Surrogate-model predictions

estimated r2SCAN+rVV10 run on hexagonal YCu5(0001) on MgCu2-type YNi2(111) finished: ideal work of separation (W_sep) = 3.52 J/m^2